Estimates, from a fitted model

Columns: ML-estimated shear modulus [GPa]; ML-estimated enthalpy of formation from the elements [eV/atom]
SrFe2CoC3 = 65, -0.07
P4/nmm SSiYb = 53, -1.5
Fd-3m Tl0.1S0.9 = 7.6, -0.09
copper metastannate = 51, -1.4
Pm-3m Sc3NO = 90, -2.2
Sr3Ge6N2O12 = 42, -2.1
Ia-3d Fe2.925Ca0.081Mg0.0621Yb0.0069Al1.9Ti3O12 = 80, -2.8
Ti2AlN0.63C0.37 = 120, -1.1
CrSeS4 = 15, -0.39
Fe2.925Ca0.081Mg0.069Al1.9Si2.7Ge0.3O12 = 90, -2.7
CaSnF6 = 15, -3.3
Co0.57Ni0.43Cr2O4 = 72, -2.1
Fe0.88Ni0.12 = 68, -0.01
GaNi2B2 = 90, -0.29
CaNd2Al2S7 = 32, -2.0
Sn1.01O0.05Te0.95 = 21, -0.33